Estimates for ideal, clean interfaces

## C(0001) (P6₃/mmc)/BN(100) (F4̄3m) stack
ML-predicted r²SCAN+rVV10 results
remark: this method failed a lab check: work of separation
ideal work of separation (W_sep): 0.44 J/m2

## R-3c InF3(0001) on P3121 AlPO4(0001)
ML-predicted r²SCAN+rVV10 results
ideal work of separation (W_sep): 2.27 J/m2

## C2/m Nb6C5(11-1) on I4/mcm CuAl2(101)
ML-predicted r²SCAN+rVV10 results
ideal work of separation (W_sep): 3.15 J/m2

## TaIr₃(111) (Pm3̄m)/Pd₃B(010) (Pnma) stack
ML-predicted r²SCAN+rVV10 results
ideal work of separation (W_sep): 3.97 J/m2

## Y₄C₅(010) (Pbam)/RbTmS₂(101̄4) (R3̄m) stack
ML-predicted r²SCAN+rVV10 results
remark: this method failed a lab check: work of separation
ideal work of separation (W_sep): 1.18 J/m2

## Ti₃InN(100) (Pm3̄m)/KSnAs(101̄0) (P6₃mc) stack
ML-predicted r²SCAN+rVV10 results
remark: this method failed a lab check: work of separation
ideal work of separation (W_sep): 1.9 J/m2

## CdS(110) (F4̄3m)/Na₂S(111) (Fm3̄m) stack
ML-predicted r²SCAN+rVV10 results
ideal work of separation (W_sep): 0.44 J/m2

## SrNbO₃(101) (Pnma)/TaIr₃(110) (Pm3̄m) stack
ML-predicted r²SCAN+rVV10 results
ideal work of separation (W_sep): 3.16 J/m2

## HfSe₃(101) (P2₁/m)/Rb₂Se₃(010) (Cmc2₁) stack
ML-predicted r²SCAN+rVV10 results
ideal work of separation (W_sep): 0.33 J/m2

## W(110) (Pm3̄n)/V₃Sb(110) (Pm3̄n) stack
ML-predicted r²SCAN+rVV10 results
ideal work of separation (W_sep): 6.52 J/m2

## P21/m MoTe2(001) on Cmcm NbB(010)
ML-predicted r²SCAN+rVV10 results
ideal work of separation (W_sep): 2.04 J/m2

## LaZn₅(101̄0) (P6/mmm)/AgCd₂GaS₄(100) (Pmn2₁) stack
ML-predicted r²SCAN+rVV10 results
remark: this method failed a lab check: work of separation
ideal work of separation (W_sep): 1.56 J/m2

## Ti₅Si₃(101̄0) (P6₃/mcm)/HfSi₂(010) (Cmcm) stack
ML-predicted r²SCAN+rVV10 results
ideal work of separation (W_sep): 4.4 J/m2

## YIr₂(110) (Fd3̄m)/Ca₃AsN(100) (Pnma) stack
ML-predicted r²SCAN+rVV10 results
remark: this method failed a lab check: work of separation
ideal work of separation (W_sep): 2.24 J/m2

## ZnAl₂O₄(110) (Fd3̄m)/Pb₂O₃(100) (P2₁/c) stack
ML-predicted r²SCAN+rVV10 results
ideal work of separation (W_sep): 1.31 J/m2

## MnPS₃(001) (C2/m)/LaP(100) (Fm3̄m) stack
ML-predicted r²SCAN+rVV10 results
ideal work of separation (W_sep): 0.45 J/m2